Na2Ni2Al [Fdd2], neutral Na vacancy, Na-rich
functional: ML-DFT (r2SCAN)
energy of formation: 0.6 eV

In0.1875Al0.25Ga0.5625As/AlxGa1−xAs (x = 0.375), (001) orientation, at the in-plane lattice constant of GaAs
functional: ML-HSE06 + SOC
remark: this method failed a lab check
conduction band offset of Al0.375Ga0.625As with respect to In0.1875Al0.25Ga0.5625As: 0.2 eV

LaAl0.25Y0.75O3/PbTiO3 on BiGa0.5Y0.5O3(001)
functional: an ML model of a dielectric-dependent hybrid + SOC
remark: this method failed a lab check
conduction band offset of PbTiO3 with respect to LaAl0.25Y0.75O3: -3.3 eV

monoclinic SnS8 [C2/c, No. 15]
functional: ML-DFT (r2SCAN)
B_0: 11 GPa

ZrO2 with a crystalline Pt3WN4 metal gate
functional: ML-DFT (r2SCAN)
remark: a learned potential made the glass
unrelaxed work of separation: 2.0 J m-2

tetragonal Ga2CaSiN4 [I-42m, No. 121], Cu replacing Si
functional: ML-hybrid DFT (HSE06)
remark: further charges may be stable
trap level E_t − E_v (0/-1): 1.3 eV

CuAu(101) on NaF(110) (rock salt structure)
functional: ML-r2SCAN+rVV10
remark: this method failed a lab check
interface separation energy: 0.5 J m-2

tetragonal Ba2GeAs4 [I-42d, No. 122]
functional: ML-r2SCAN+rVV10
hole effective mass: 1.0 m_0

hexagonal VPt3Nb2(0001) surface [P63/mmc, No. 194]
functional: ML-DFT (r2SCAN)
work function: 4.3 eV

rhombohedral Pd3K2SiO6 [R-3m, No. 166]
functional: ML-GW (G0W0 from r2SCAN)
predicted energy gap: 2.9 eV

orthorhombic MnScZr3Ba2Te12 [Cmmm, No. 65]
functional: ML-hybrid DFT (HSE06)
predicted energy gap: 0.0 eV

orthorhombic U3TlO9(001) surface [Cmmm, No. 65]
functional: ML-r2SCAN+U+rVV10
surface formation energy: 0.7 J m-2